Properties predicted by machine learning for materials that may not exist.

Calculations on Sr5P2O2 [Fmmm, #69] with ML-r2SCAN+rVV10 yield a CBM effective mass of 0.32 m0.